AlBiH₁₆C₁₀Cl₂ in P2/c, No. 13
functional: ML-r²SCAN and r²SCAN+rVV10
electronic permittivity: 2.9

Ta₂TcB₂ in Ama2, No. 40
functional: ML-DFT (r2SCAN)
shear modulus: 195 GPa